Compound & Theory & Remark & Work of separation per unit area [J/m^2] \\
\hline
ferroelectric orthorhombic HfO$_2$(100) on PtGeSe(010) & ML-r²SCAN+rVV10 & this method failed a lab check & 0.7 \\
I-4 ZnGa2Se4(100) on P3221 SiO2(01-11) & ML-r²SCAN+rVV10 & this method failed a lab check & 0.7 \\
P4/mmm K2PdCl4(001) on Pnma YScO3(110) & ML-r²SCAN+rVV10 & this method failed a lab check & 0.5 \\
Li(100) on InSb(111)A & ML-r²SCAN+rVV10 & this method failed a lab check & 1.6 \\
W$_5$Si$_3$(100) on Ti(0001) & ML-r²SCAN+rVV10 & this method failed a lab check & 4.1 \\
C2/m As2Te3(100) on C2/m Ga2O3(100) & ML-r²SCAN+rVV10 & this method failed a lab check & 0.3 \\
I4/mmm Y2BiO2(001) on P4/nmm CuMnAs(001) & ML-r²SCAN+rVV10 & this method failed a lab check & 2.9 \\
R-3m Th3N4(0001) on Fd-3m Ge(111) & ML-r²SCAN+rVV10 & this method failed a lab check & 1.4 \\
Cmcm ScSi(001) on P63/mmc Ru(10-11), fit 3 & ML-r²SCAN+rVV10 & this method failed a lab check & 4.2 \\
LaGa$_2$(10$\bar{1}$1) on CaMg$_2$N$_2$(0001) & ML-r²SCAN+rVV10 & this method failed a lab check & 1.0 \\
rhombohedral InSe(0001) on GaF$_3$(10$\bar{1}$4) & ML-r²SCAN+rVV10 & this method failed a lab check & 0.2 \\
WS$_2$(0001) on Sb$_2$Se$_3$(100) & ML-r²SCAN+rVV10 & this method failed a lab check & 0.2 \\